rhombohedral Ca2CuO2Cl [R-3m] by ML-r²SCAN with spin–orbit coupling -> coefficient α of the SOC-induced valence-band spin splitting 0.0000 eV Å